Compound  Symmetry  Functional  Result
Ni2MnAs2  Ibam  ML-r2SCAN  lead of parallel spins over the best other order -54 meV per magnetic atom
TaNb6Al  I4/mmm  ML-r2SCAN  plasmonic quality −ε1/ε2 at 633 nm 0.42
Bi2CoO4  P-1  ML-r2SCAN+U+rVV10  predicted least direct gap 1.93 eV
Sr6Ca9Zn6Ga9Ir10Rh5  P-62m  ML-r2SCAN  interband ε2 (3 eV) 10.2
Ca3Al3Ge2  Cmcm  ML-r2SCAN  lowest plasmon 13.2 eV
BaAuGa  P213  ML-r2SCAN  plasmonic quality −ε1/ε2 at 633 nm 0.09
NpU  Pm-3m  ML-r2SCAN+rVV10  reflectance (650 nm) 65.9 %
TaN3  I4/mcm  ML-r2SCAN  electronic polarisability 8.7 Å³ per formula unit